Neural-network predictions for real and hypothetical materials (not calculations):

tetragonal MnHgTe2 (P-4m2)
functional: ML-r2SCAN+rVV10
modulus of rigidity: 11.9 GPa

cubic CdTe(110)/cubic BaSnO3(110)
functional: ML-r2SCAN+rVV10 with HSE06 band edges
valence band lineup (CdTe measured from BaSnO3): 2.30 eV